ML estimates

We ran ML-r2SCAN meta-GGA on Rh₃Sn₅Mg₂La₄Li₅ (space group #7) and found that its mean imaginary part of the interband dielectric function from 800 to 2500 nm is 23.0.
We ran ML-r2SCAN meta-GGA on intermetallic MnCo₂Ir (space group #129) and found that its mean imaginary part of the interband dielectric function from 800 to 2500 nm is 46.0.
When intermetallic V₃Ru₈Al₃Sn₂ (space group #221) is calculated with ML-r2SCAN+rVV10, the mean imaginary part of the interband dielectric function from 800 to 2500 nm is 18.3.
We ran ML-r2SCAN meta-GGA on the scandium aluminum germanide Sc₃AlGe₃ (space group #63) and found that its mean imaginary part of the interband dielectric function from 800 to 2500 nm is 28.7.
When CuSr₂GeSi₂ (space group #69) is calculated with ML-r2SCAN meta-GGA, the mean imaginary part of the interband dielectric function from 800 to 2500 nm is 12.2.
When intermetallic La₂NiPt₃Ga₄ (space group #115) is calculated with ML-r2SCAN meta-GGA, the mean imaginary part of the interband dielectric function from 800 to 2500 nm is 40.5.
When intermetallic Sc₇Mg₂Co₂ (space group #44) is calculated with ML-r2SCAN meta-GGA, the mean imaginary part of the interband dielectric function from 800 to 2500 nm is 38.7.
We ran ML-r2SCAN meta-GGA on HfTi2Zn5Co3Sn3 (space group P-42m) and found that its mean imaginary part of the interband dielectric function from 800 to 2500 nm is 24.5.
We ran ML-r2SCAN meta-GGA on intermetallic YCu₆Mg₆ (space group #71) and found that its mean imaginary part of the interband dielectric function from 800 to 2500 nm is 51.0.
When BHfTa2N2 (space group P63/mmc) is calculated with ML-r2SCAN meta-GGA, the mean imaginary part of the interband dielectric function from 800 to 2500 nm is 25.4.
We ran ML-r2SCAN meta-GGA on intermetallic Ti₄Ru₃Rh (space group #47) and found that its mean imaginary part of the interband dielectric function from 800 to 2500 nm is 26.5.
When intermetallic MoCoRu₂ (space group #123) is calculated with ML-r2SCAN meta-GGA, the mean imaginary part of the interband dielectric function from 800 to 2500 nm is 75.0.